Estimates for ideal, clean interfaces

Cu₃Au (111)/Ba₃Nb₂O₈ (0001) junction / ML-estimated r²SCAN+rVV10 (remark: this method failed a lab check: work of separation) / work of separation (WoS) 0.45 J/m²
Pm-3m ScPt(110) on Fddd InOF(011) / ML-estimated r²SCAN+rVV10 (remark: this method failed a lab check: work of separation) / work of separation (WoS) 2.13 J/m²